Estimated by a model fitted to DFT

hexagonal LiPd(101̄0) on hexagonal Ta₅N₆(0001) / estimated r2SCAN+rVV10 / work of separation: 2.84 J m-2
Pm-3n Cr3Si(111) on P63mc AlN(0001)A / estimated r2SCAN+rVV10 (remark: this method failed a lab check: work of separation) / work of separation: 4.33 J m-2
orthorhombic NiSi(111) on hexagonal Be(0001) / estimated r2SCAN+rVV10 / work of separation: 3.16 J m-2
Fm-3m Pt(110) on P63/mmc Co(0001) / estimated r2SCAN+rVV10 / work of separation: 4.26 J m-2
tetragonal MnAl(001) on perovskite Ti₃AlC(111) / estimated r2SCAN+rVV10 / work of separation: 4.1 J m-2
rhombohedral BaSiF₆(101̄0) on Ruddlesden-Popper Ba₂ZrS₄(001) / estimated r2SCAN+rVV10 / work of separation: 0.44 J m-2
hexagonal WC(112̄0) on hexagonal Hf(0001) / estimated r2SCAN+rVV10 / work of separation: 5.04 J m-2
tetragonal CoSn₂(110) on half-Heusler YPtSb(110) / estimated r2SCAN+rVV10 (remark: this method failed a lab check: work of separation) / work of separation: 1.74 J m-2
hexagonal WS₂(0001) on trigonal SrMg₂Bi₂(0001) / estimated r2SCAN+rVV10 / work of separation: 0.39 J m-2
fcc Pd(110) on cubic La₂Hf₂O₇(110) / estimated r2SCAN+rVV10 (remark: this method failed a lab check: work of separation) / work of separation: 1.14 J m-2
cubic MgPd(110) on 413 MAX phase AlTi₄N₃(0001) / estimated r2SCAN+rVV10 / work of separation: 3.62 J m-2
AlB2-type ThNi₂(0001) on C15 ScNi₂(111) / estimated r2SCAN+rVV10 / work of separation: 3.94 J m-2
orthorhombic IrGe(011) on trigonal SiO₂(101̄0) / estimated r2SCAN+rVV10 (remark: this method failed a lab check: work of separation) / work of separation: 1.81 J m-2
bcc W(111) on orthorhombic Sr₂PdO₃(101) / estimated r2SCAN+rVV10 (remark: this method failed a lab check: work of separation) / work of separation: 1.63 J m-2
Fm-3m TiC(100) on Cmcm Zr3AlN(021) / estimated r2SCAN+rVV10 / work of separation: 3.39 J m-2
Pm-3m TmMg(100) on Pnma BaH2(100) / estimated r2SCAN+rVV10 (remark: this method failed a lab check: work of separation) / work of separation: 1.32 J m-2
orthorhombic PdSi(101) on monoclinic TaAs₂(201̄) / estimated r2SCAN+rVV10 / work of separation: 1.81 J m-2
P-3m1 Ta2C(0001) on P-43m Cu3VSe4(110) / estimated r2SCAN+rVV10 (remark: this method failed a lab check: work of separation) / work of separation: 2.02 J m-2
Pd₂Si(101̄1) (Fe2P structure)–Au(001) interface / estimated r2SCAN+rVV10 (remark: this method has passed no lab check, and failed one on pairs that react) / work of separation: 2.49 J m-2
rhombohedral Ba₂PCl(101̄4) on cubic RbCaF₃(110) / estimated r2SCAN+rVV10 / work of separation: 0.53 J m-2
1T-PdTe₂(0001) on cubic NiAl(110) / estimated r2SCAN+rVV10 / work of separation: 1.35 J m-2
cubic NbO(100) on orthorhombic LaOS(201) / estimated r2SCAN+rVV10 (remark: this method failed a lab check: work of separation) / work of separation: 2.3 J m-2
cubic Th₃P₄(110) on cubic Li₂Se(110) / estimated r2SCAN+rVV10 / work of separation: 0.95 J m-2
antiperovskite Ti₃AlN(110) on cubic ZrRu(110) / estimated r2SCAN+rVV10 / work of separation: 4.19 J m-2
monoclinic ZrTe₃(001) on cubic SrMg(100) / estimated r2SCAN+rVV10 / work of separation: 1.55 J m-2
bcc Ra(100) on rhombohedral LaAlO₃(112̄0) / estimated r2SCAN+rVV10 (remark: this method failed a lab check: work of separation) / work of separation: 0.74 J m-2
fcc Ag(110) on Heusler Co₂FeGa(111) / estimated r2SCAN+rVV10 / work of separation: 2.88 J m-2
Fm-3m CoSi2(111) on Pm-3m TiIr3(111) / estimated r2SCAN+rVV10 / work of separation: 4.37 J m-2
D022 NbGa₃(101) on cubic CuI(110) / estimated r2SCAN+rVV10 (remark: this method failed a lab check: work of separation) / work of separation: 1.11 J m-2
Fd-3m Si(110) on Fm-3m Xe(111) / estimated r2SCAN+rVV10 / work of separation: 0.18 J m-2
CsCl-type YbPd(111) on bcc Nb(110) / estimated r2SCAN+rVV10 / work of separation: 3.12 J m-2
bcc V(110) on monoclinic Ir₄Si₅(101̄) / estimated r2SCAN+rVV10 / work of separation: 4.35 J m-2